Formula & Symmetry & System & Method & Remark & Result \\
\hline
Sc3TaB6 & No. 38 & - & ML-r²SCAN & - & r2SCAN plasma frequency 3.90 eV \\
Zr7Sc16TeO32 & No. 160 & - & ML-r²SCAN & - & K0 167 GPa \\
CaS3 & Aea2 & - & ML-HSEsol & - & predicted Eg 1.86 eV \\
Al(111) on a Ti-terminated 211 MAX-type Ti2AlN(0001) substrate & - & - & ML-r2SCAN+rVV10 & this method failed a lab check & ideal work of separation 3.97 J/m2 \\
SiO2/HfO2 (amorphous, dipole layer: Yb oxide) & - & - & ML-r²SCAN & a learned potential made the glass; this method failed a lab check; the HfO2 is largely crystalline & Vth shift -0.253 V \\
LaGa5As3Ru4 & No. 71 & - & ML-r²SCAN & - & predicted Eg 0.00 eV \\
Tl4GeS4 & No. 9 & - & ML-r2SCAN+rVV10 & - & static k value 26.0 \\
V2TeCSe & No. 44 & - & ML-r2SCAN+rVV10 & - & ΔEf -0.56 eV per atom \\
Zr2MgAg2 & No. 87 & - & ML-r²SCAN & - & ΔEf -0.03 eV per atom \\
BaGeB2S6 & No. 1 & evaluated at temperature T = 300 K & ML-r²SCAN & - & isotopically pure κph 3.01 W/m-K \\
bilayer YTeO4(OH) & - & - & ML-r2SCAN+rVV10 & this method failed a lab check & W_sep 0.440 J/m2 \\
Hf2Ba9Sb & No. 123 & - & ML-r²SCAN & - & predicted Eg 0.00 eV \\